{"formula": "Ga4 Sn1 Te4(110) surface", "sg": "I-4, no. 82", "xc": "ML-r²SCAN", "γ_surf [J/m2]": 0.41}